Rough figures, taken from calculations and perturbed at random

At the approximate DFT-HSE06 level, the Si-Sr pair (Si_Hf–Sr_Hf) in monoclinic hafnium oxide (space group P2₁/c, #14) (remark: the host may rearrange around Si_Hf–Sr_Hf(+1); a lower state of Si_Hf–Sr_Hf(+1) may be missing; the host may rearrange around Si_Hf–Sr_Hf(0)) shows a transition level ε(0/1+) measured from the VBM of 1.16 eV.